# Neural-network predictions (not simulated directly)

[ML-r2SCAN+U] O6SnTiTl4 in #14: hole mass = 1.35 m_e
[ML-r2SCAN+rVV10] BeRb2Se4Si in #70: hole mass = 1.37 m_e
[ML-DFT (r2SCAN)] Cs5BaTbH10 in P-1: hole mass = 1.50 m_e
[ML-r2SCAN+rVV10] Hf2Rb4S3Se3 in #12: hole mass = 1.02 m_e
[ML-r2SCAN+U] CuF8Y2 in #121: hole mass = 21.5 m_e
[ML-r2SCAN+rVV10] C4H4Al2O6 in #9: hole mass = 7.2 m_e
[ML-DFT (r2SCAN)] HLi3O8S2 in #12: hole mass = 5.8 m_e
[ML-r2SCAN+rVV10] Hg2O4W in #15: hole mass = 0.80 m_e
[ML-DFT (r2SCAN)] BS3Tb in #33: hole mass = 2.48 m_e
[ML-r2SCAN+rVV10] Sr2GeTe3 in C2/c: hole mass = 1.30 m_e
[ML-r2SCAN+rVV10] Br5Cs2FPt in #107: hole mass = 2.02 m_e
[ML-DFT (r2SCAN)] CoF6Pd in #148: hole mass = 6.9 m_e
[ML-r2SCAN+rVV10] AgCu2TaTe2S2 in P222: hole mass = 0.63 m_e
[ML-r2SCAN+U] Sr3La7Cr7Mo3O30 in P1: hole mass = 5.1 m_e
[ML-DFT (r2SCAN)] LuNpO6Ra2 in #225: hole mass = 6.9 m_e
[ML-r2SCAN+rVV10] Ba11O24RaTe4 in #88: hole mass = 7.6 m_e